Calculated results with some random noise added

Si (silicon), complex formed by substitutional sulfur and substitutional selenium (SSi–SeSi)
functional: approximate DFT-HSE06
pairing energy (S_Si (q = +1) + Se_Si (q = 0) → (S_Si-Se_Si) (q = +1), > 0 is attractive): 2.21 eV

α-quartz silica (P3221), complex formed by a carbon dopant on a silicon site and a nitrogen dopant on an oxygen site (CSi–NO)
functional: approximate DFT-HSE06
remark: C_Si–N_O(+2) has rearranged away from the named sites
pairing energy (C_Si (q = +1) + N_O (q = +1) → (C_Si-N_O) (q = +2), > 0 is attractive): 1.82 eV

GaN (gallium nitride), complex formed by a zinc dopant on a gallium site and a vacant gallium site (ZnGa–VGa)
functional: approximate DFT-HSE06
remark: Zn_Ga–v_Ga can rearrange into a lower defect
pairing energy (Fermi energy at mid-gap, > 0 is attractive): -0.24 eV

Si2N2O (disilicon dinitride oxide) (Cmc21), complex formed by a carbon dopant on a nitrogen site and a vacant nitrogen site (CN–VN)
functional: approximate DFT-HSE06
remark: C_N–v_N(0) can rearrange into a lower defect; C_N–v_N can rearrange into a lower defect; v_N(0) can rearrange into a lower defect; v_N can rearrange into a lower defect
pairing energy (neutral pair from neutral constituents, > 0 is attractive): 1.53 eV